These calculated values have been blurred a little, so none is exact.

At the approximate HSE06 level, the three-dimensional migration energy for migration of the platinum interstitial in MgO (Fm-3m, No. 225, rock-salt, neutral charge state) is 0.96 eV.
When migration of the platinum interstitial in GeO2 (P3_121, No. 152, α-quartz, neutral charge state) is treated with approximate HSE06, the migration energy (Em) parallel to [0 0 1] is 0.93 eV.
For K migration by the interstitial mechanism in GeO2 (P42/mnm, rutile, charge +1), we find the approximate HSE06 migration energy (Em) parallel to [0 0 1] to be 0.52 eV.
Approximate HSE06 migration energy (Em) parallel to [0 1 0] for diffusion of gallium-site indium via gallium vacancies in Ga2O3 (C2/m, No. 12, β-phase, 3- charge state) (remark: The r2SCAN search in the smaller supercell gave a path whose top lies 0.4 eV above this path's highest saddle in that same cell): 2.28 eV.
Estimated three-dimensional migration energy for migration of the molybdenum interstitial in CaF2 (Fm-3m, No. 225, fluorite-type, 2+ charge state) (remark: r2SCAN's barrier changed by -0.50 eV from the smaller supercell to the larger, so it may not be converged in the cell's size; The program warned of excitonic_instability at the lowest form or on the highest hop, so an electronic state may not be the lowest; At the highest saddle the closed shell isn't the lowest electronic state; If the spin changes on the way, to 2 unpaired electrons, the barrier in r2SCAN in the smaller cell could be as low as 3.77 eV; If the spin changes on the way, to 4 unpaired electrons, the barrier in r2SCAN could be as low as 2.74 eV; If the spin changes on the way, to 4 unpaired electrons, the barrier in HSE06 could be as low as 2.74 eV) (approximate r2SCAN): 4.4 eV.
Modelling migration of the helium interstitial in ZnTe (F-43m, No. 216, zinc-blende, neutral charge state) with approximate r2SCAN, one finds that the three-dimensional migration energy is about 0.4 eV.
If approximate r2SCAN is used for migration of the hafnium interstitial in Al2O3 (R-3c, No. 167, corundum, 4+ charge state) (remark: 1 of the search's elastic bands or relaxations gave no result, which could hide a lower path), the resulting three-dimensional migration energy is about 4.4 eV.
Approximate r2SCAN | migration of the lithium interstitial in Si (Fd-3m, No. 227, diamond-cubic, 1+ charge state) | three-dimensional migration energy | 0.8 eV
